| Crystal | Space group | Case | Functional | Remark | Result |
|---|---|---|---|---|---|
| Tl2Ta3Cl9 | C2/m | Ta vacancy | ML-r2SCAN+rVV10 with HSE06 band edges | further charges may be stable | (-/0) defect level above the top of the valence band 0.48 eV |
| GaMo/HfO2 | - | - | ML-r2SCAN | a learned potential made the glass; this method failed a lab check | EWF 3.95 eV |
| Sr3Mg2Cu2As4 | P-3m1 | Er on Sr's site, in the growth that favours it most | ML-r2SCAN with HSE06 band edges | further charges may be stable | formation energy (EF = Eg/2) 1.29 eV |
| amorphous Sb0.49Se0.27Si0.12S0.12 | - | - | ML-r2SCAN+D3 | a learned potential made the glass | formation energy -0.15 eV per atom |
| cubic Hf15Ta6In3C13 | Pm-3m | (111) surface plane | ML-r2SCAN | - | work function 4.15 eV |
| 1L-ZrSe2/Cd(10-10) | - | - | ML-r2SCAN+rVV10 with HSE06 band edges | this method failed a lab check | ΦBn 0.23 eV |
| amorphous Al0.82Sr0.13Ta0.05O1.48 | - | - | an ML model of a learned potential | - | density (d) 3.52 g/cm3 |
| film of cubic BaS(100) on cubic GaAs(110) | - | - | ML-r2SCAN+rVV10 | this method failed a lab check | ideal work of separation 0.36 J/m² |
| Zr0.6Nd0.4O1.8/1L-WSe2 stack | - | - | ML-r2SCAN with hybrid band edges | a learned potential made the glass; this method failed a lab check; 4f levels left out | conduction band offset Ec(Zr0.6Nd0.4O1.8) − Ec(WSe2) 2.17 eV |
| monoclinic Y2NiGa3 | Cm | - | ML-r2SCAN | - | formation energy -0.70 eV per atom |
| 1L-WSi2N4/Ag(111) | - | - | ML-r2SCAN+rVV10 with HSE06 band edges | this method failed a lab check | ΦBn 0.67 eV |
| hexagonal NaTaTe2 | P63/mmc | (10-10) surface plane | ML-r2SCAN | - | E_surf 0.40 J/m² |
| orthorhombic HgCdBe3Se5 | C2221 | - | ML-r2SCAN | - | modulus of rigidity (G) 31.9 GPa |
| rhombohedral Ba3(AsO4)2 | R-3m | (0001) surface plane | ML-r2SCAN+rVV10 | - | E_surf 0.67 J/m² |
| tetragonal MnIr(112)/monoclinic La2Si2O7(001) | - | - | ML-r2SCAN+rVV10 with HSE06 band edges | this method failed a lab check | ΦBn 3.27 eV |
| cubic CaO(100) deposited on cubic Si(110), lattice match 2 | - | - | ML-r2SCAN+rVV10 with HSE06 band edges | - | valence band offset Ev(CaO) − Ev(Si) -2.80 eV |
| amorphous S0.65Ga0.35 | - | - | ML-r2SCAN+D3 | a learned potential made the glass | formation energy -0.61 eV per atom |
| monoclinic MgSc2ZrTe6 | C2/m | - | ML-r2SCAN+rVV10 | - | modulus of rigidity (G) 22.4 GPa |
| tetragonal GaCr3S6 | I41/amd | vanadium at the Cr position, in the growth that favours it most | ML-r2SCAN+rVV10 with HSE06 band edges | further charges may be stable | formation energy (EF = Eg/2) 0.40 eV |
| InAs/In0.75Al0.25As0.875P0.125 on InAs(110) | - | - | ML-HSE06 + SOC | this method failed a lab check | conduction band offset Ec(In0.75Al0.25As0.875P0.125) − Ec(InAs) 0.26 eV |
| 1L-PtSe2/Cd(10-10) | - | - | ML-r2SCAN+rVV10 | - | unrelaxed interfacial cleavage energy 0.50 J/m² |
| HgNiOsO6 | P1 | - | ML-r2SCAN+U | - | me* 1.75 m₀ |
| amorphous S0.64Ge0.2Se0.16 | - | - | ML-r2SCAN | a learned potential made the glass | zero-frequency dielectric constant 5.62 |
| amorphous Se0.92Ga0.08 | - | - | ML-r2SCAN+rVV10 | a learned potential made the glass | formation energy -0.03 eV per atom |